# Properties predicted by machine learning for materials that may not exist (not calculations)

| Formula | Theory | Remark | Work of separation [J/m^2] |
|---|---|---|---|
| bilayer Ge2SbTe2 | ML-r2SCAN+rVV10 | this method failed a lab check | 0.350 |
| bilayer Ca2CuO2Cl2 | ML-r2SCAN+rVV10 | this method failed a lab check | 0.308 |
| two-layer HfOI2 | ML-r2SCAN+rVV10 | this method failed a lab check | 0.244 |
| two-layer SeAs | ML-r2SCAN+rVV10 | this method failed a lab check | 0.299 |